Compound	Symmetry	Functional	n at 589 nm
PdSr₆O₈	Fm-3m, No. 225	an ML model of an independent-particle absorption spectrum (r2SCAN, shifted to HSE06's gap)	2.01